Estimated by a model fitted to DFT

Task: estimate the estimated HSE06 result for the nearest-neighbour configuration of O at an interstitial site and the Fe interstitial in α-quartz SiO2 (remark: shallow levels aren't counted).
Answer: transition level for +1/0 relative to the VBM 2.81 eV

Q: What does ML-HSE06 give for Sc at a site normally held by La with the Cl_i defect as its nearest neighbour in rhombohedral perovskite LaAlO3 (remark: shallow levels aren't counted)?
A: The ε(+3/+2) referenced to the valence band edge is 0.15 eV.

Task: estimate the surrogate HSE06 result for Ni at a Zn site next to a vacant S site in sphalerite (ZnS) (remark: shallow levels aren't counted).
Answer: transition level above valence band (-1/-2) 3.03 eV

Q: What does ML-predicted HSE06 give for the Mo_Hf-Ni_i complex in polar orthorhombic HfO2 (remark: shallow levels aren't counted)?
A: The transition level for -2/-3 relative to the VBM is 5.09 eV.

Task: estimate the ML-predicted HSE06 result for the 1NN complex of substitutional Mo on the Si site with substitutional Mg on the Si site in ZrSiO4 (I41/amd) (remark: shallow levels aren't counted).
Answer: ε(+2/+1) referenced to the valence band edge 0.93 eV

Q: What does ML-estimated HSE06 give for F on C's site next to F on C's site in 4H-SiC (remark: shallow levels aren't counted)?
A: The ε(+4/+2) referenced to the valence band edge is 0.7 eV.

Q: What does surrogate HSE06 give for Ga on the B site beside a Cu_B substitution in cubic BN (remark: shallow levels aren't counted)?
A: The E(+1/0) − E_VBM is 0.23 eV.

Task: estimate the ML-estimated HSE06 result for a complex of a sodium atom occupying an aluminum site and an extra, interstitial copper atom in α-Al2O3 (remark: shallow levels aren't counted).
Answer: thermodynamic charge transition level (0/-1) from the valence band 3.68 eV

Q: What does surrogate HSE06 give for the Cd_Sc-Cr_i complex in cubic Sc2O3 (remark: shallow levels aren't counted)?
A: The transition level for +2/+1 relative to the VBM is 2.22 eV.

Task: estimate the estimated HSE06 result for one B atom in place of a host Zr atom directly beside Sn at a site normally held by Zr in monoclinic ZrO2 (P21/c) (remark: shallow levels aren't counted).
Answer: (-1/-3) level measured from the valence band maximum 4.1 eV

Task: estimate the ML-predicted HSE06 result for an interstitial Na atom immediately neighbouring Zr substituting for Si in orthorhombic Si2N2O (remark: shallow levels aren't counted).
Answer: ε(+1/0) referenced to the valence band edge 4.7 eV

Q: What does ML-estimated HSE06 give for Be on Hf's site next to F on O's site in Hf0.5Zr0.5O2 in hafnia's polar orthorhombic form, with Hf and Zr in alternate (001) planes (remark: shallow levels aren't counted)?
A: The thermodynamic charge transition level (-1/-3) from the valence band is 5.53 eV.

Q: What does surrogate HSE06 give for a Fe_i interstitial beside Mo in place of one La atom in hexagonal La2O3 (remark: shallow levels aren't counted)?
A: The transition level for +5/+4 relative to the VBM is 1.97 eV.

Task: estimate the ML-predicted HSE06 result for a complex of Fe on the Ga site and an extra, interstitial Co atom in zinc-blende GaAs (remark: shallow levels aren't counted).
Answer: +1/0 charge-state transition energy above the VBM 0.13 eV

Q: What does estimated HSE06 give for a complex of carbon in place of one indium atom and a zinc atom occupying an indium site in bixbyite In2O3 (Ia-3) (remark: shallow levels aren't counted)?
A: The ε(+2/+1) referenced to the valence band edge is 0.45 eV.

Task: estimate the ML-estimated HSE06 result for P at a site normally held by Zn and a single La atom replacing Zn on neighbouring sites in crystalline InGaZnO4, with Ga and Zn ordered in rows (remark: shallow levels aren't counted).
Answer: E(+2/+1) − E_VBM 2.97 eV

Q: What does estimated HSE06 give for a complex of Mg at a Mo site and Ti substituting for Mo in bulk 2H-MoS2 (remark: shallow levels aren't counted)?
A: The E(-2/-3) − E_VBM is 1.19 eV.

Q: What does surrogate HSE06 give for the Ti_Be-O_i complex in wurtzite BeO (P63mc) (remark: shallow levels aren't counted)?
A: The -1/-2 ionization level above the VBM is 7.11 eV.

Q: What does ML-HSE06 give for the Be_Si-Mg_Si pair in HfSiO4 (I41/amd) (remark: shallow levels aren't counted)?
A: The location of ε(+1/0) above the valence band edge is 0.61 eV.

Q: What does ML-estimated HSE06 give for interstitial carbon beside a calcium atom occupying an aluminum site in wurtzite AlN (P63mc) (remark: shallow levels aren't counted)?
A: The thermodynamic charge transition level (+3/+1) from the valence band is 1.59 eV.

Q: What does surrogate HSE06 give for As on Si's site next to interstitial vanadium (V, which isn't a vacancy) in diamond cubic Si (Fd-3m) (remark: shallow levels aren't counted)?
A: The trap level Et − Ev (2+/+) is 0.54 eV.

Q: What does ML-HSE06 give for Al on Ge's site next to Lu on Ge's site in alpha-quartz GeO2 (P3121) (remark: shallow levels aren't counted)?
A: The location of ε(-1/-2) above the valence band edge is 3.17 eV.

Task: estimate the ML-estimated HSE06 result for S on Se's site next to interstitial vanadium (V, which isn't a vacancy) in 2H-WSe2 (P63/mmc) (remark: shallow levels aren't counted).
Answer: transition level above valence band (+1/0) 1.24 eV

Task: estimate the surrogate HSE06 result for As on Ga's site next to Sn on Ga's site in wurtzite GaN (P63mc) (remark: shallow levels aren't counted).
Answer: transition level above valence band (+3/+1) 1.97 eV

Task: estimate the ML-HSE06 result for the Sb-on-Y substitution adjacent to the Te-on-O substitution in cubic Y2O3 (Ia-3) (remark: shallow levels aren't counted).
Answer: ε(0/-2) above the valence band maximum 4.71 eV

Q: What does ML-estimated HSE06 give for one B atom in place of a host Ga atom adjacent to substitutional In on the Ga site in β-Ga2O3 (remark: shallow levels aren't counted)?
A: The +1/0 ionization level above the VBM is 0.59 eV.